Surrogate-model predictions for materials that may not exist (not calculations)

At the ML-r2SCAN with HSE06 band edges level, LaSi on AlN(000-1) (remark: this method failed a lab check) shows an n-type Schottky barrier of 2.7 eV.

According to ML-r2SCAN, Y₃GaS₂ (No. 139) has an elastic shear modulus of 50 GPa.